Estimates from a network trained on simulations for possibly hypothetical materials (not first-principles results).

When rhombohedral RaCa₂V₂O₈ (radium calcium vanadium oxide) (R3̄m) is calculated with ML-HSE06 (remark: without LO-TO splitting), the highest optical phonon frequency at Γ is 918 cm⁻¹.